Estimates for ideal, clean interfaces

film of Ti(0001) on OsB2(210); surrogate r2SCAN+rVV10 (remark: this method has passed no lab check, and failed one on pairs that react); separation work 5.1 J/m^2
film of tetragonal NbP(103) on orthorhombic CsPbBr3(010); surrogate r2SCAN+rVV10 (remark: this method failed a lab check: work of separation); ideal work of separation (W_sep) 0.68 J/m^2